Estimated by a model fitted to DFT

ML-predicted r²SCAN+rVV10 gives Pmn21 WTe2(001) on I-42m Cu2CdSnTe4(101) (remark: this method failed a lab check: work of separation) an ideal work of separation of 0.26 J m⁻².

ML-predicted r²SCAN+rVV10 predicts that ScAl3(111) (Pm-3m) on top of Na2O(111) (Fm-3m) (remark: this method failed a lab check: work of separation) has an ideal work of separation of 0.45 J m⁻².

ML-predicted r²SCAN+rVV10 predicts that Y2C3(110) (I-43d) on top of ZrMo2O8(001) (C2/c) (remark: this method failed a lab check: work of separation) has an ideal work of separation of 2.88 J m⁻².

ML-predicted r²SCAN+rVV10 predicts that MoS2(0001) (R3m) on top of Bi2Se3O10(100) (C2/c) has an ideal work of separation of 0.22 J m⁻².